Task: estimate the ML-r²SCAN with HSE06 band edges result for Ni on Si(001), with segregated Li (remark: this method failed a lab check).
Answer: n-type Schottky barrier 0.50 eV